Approximate values: calculated results with some random noise added.

The approximate r2SCAN triple donor level (3+/2+) above E_v for a substitutional W impurity at the In site (WIn) in InGaZnO₄ (P2/m, ordered alloy) (remark: W_In(+3) may not be converged) is about 1.66 eV.
In approximate HSE06 + spin-orbit coupling, the conduction band offset E_c(MgSe) − E_c(Hg₀.₆₈₇₅Cd₀.₃₁₂₅S₀.₈₁₂₅Se₀.₁₈₇₅) associated with the interface of Hg₀.₆₈₇₅Cd₀.₃₁₂₅S₀.₈₁₂₅Se₀.₁₈₇₅ with MgSe on a (001) GaSb substrate is 1.8 eV.
Checked the approximate r2SCAN segregation energy from bulk Si for the Cu interstitial at the interface between the Si layer and the underlying Si₀.₇₅Ge₀.₂₅(001) (impurity sheet density 1.66×10¹⁴ cm⁻²) (remark: the alloy is an ordered stand-in) and got 0.0 eV.
With the approximate r2SCAN functional, the minimum energy found with respect to the nearest pair for charge 0 and defect–defect distance 4.83 Å for the Ta–N complex (TaSn–NO) in tetragonal rutile SnO₂ works out to 0.41 eV.
For a (10-15) grain boundary in Ru with its roomy atom taken out, the approximate r2SCAN segregation energy per defect is about -0.7 eV.
Here the barrier to migration in the [0 0 1] direction for Cu interstitial migration in α-quartz GeO₂ (doubly positive, unpaired electrons: 1) is given by approximate HSE06 as about 0.19 eV.
The short answer is that the approximate r2SCAN+rVV10 with HSE06 band edges barrier height Φ_Bn for monoclinic Li₃TaO₄(001) covered by orthorhombic NiSi(111) (remark: this method failed a lab check: a barrier's change between two metals on one substrate) is about 2.3 eV.
